Machine-learning estimates, not calculations

| formula | functional | remark | work of separation [J/m²] |
|---|---|---|---|
| cubic AuZn(111)/cubic HoTl(100) | ML-estimated r2SCAN+rVV10 | - | 3.11 |
| R-3m Pt3Te4(0001) on Pm-3n Mo3Ge(111) | ML-estimated r2SCAN+rVV10 | - | 2.33 |
| Im-3m Na(110) on Fm-3m AcH2(111) | ML-estimated r2SCAN+rVV10 | - | 0.6 |
| body-centered cubic V(100)/orthorhombic SrN<sub>6</sub>(001) | ML-estimated r2SCAN+rVV10 | this method failed a lab check: work of separation | 4.02 |
| Pm-3m LuPd(110) on Fm-3m Ir(100) | ML-estimated r2SCAN+rVV10 | - | 4.65 |
| β-Co(111)/orthorhombic P(010) | ML-estimated r2SCAN+rVV10 | this method failed a lab check: work of separation | 2.66 |
| tetragonal TiAlN<sub>2</sub>(001) [rock salt (100)]/cubic NbO(110) | ML-estimated r2SCAN+rVV10 | - | 2.08 |
| γ-Ni(100)/orthorhombic ScSi(111) | ML-estimated r2SCAN+rVV10 | - | 3.75 |
| I4/mcm W5Si3(101) on P6/mmm SrPd5(11-21) | ML-estimated r2SCAN+rVV10 | - | 4.25 |
| β-Co(110)/hexagonal CdS(11-20) | ML-estimated r2SCAN+rVV10 | this method failed a lab check: work of separation | 1.76 |
| P63/mmc WB2(0001) on Cmc21 ZrGeTe4(010) | ML-estimated r2SCAN+rVV10 | this method failed a lab check: work of separation | 2.14 |
| Pm-3m YAg(100) on Fm-3m ScB12(110) | ML-estimated r2SCAN+rVV10 | - | 4.3 |
| Pm-3m ErMg(100) on Im-3m Ir3Ge7(100) | ML-estimated r2SCAN+rVV10 | - | 3.28 |
| orthorhombic YGe(001)/cubic PbS(100) | ML-estimated r2SCAN+rVV10 | this method failed a lab check: work of separation | 1.2 |
| cubic RuAl(100)/Pu2C3-type Y<sub>2</sub>C<sub>3</sub>(100) | ML-estimated r2SCAN+rVV10 | - | 3.86 |
| cubic FeRh(111)/hexagonal Ru(0001) | ML-estimated r2SCAN+rVV10 | - | 4.23 |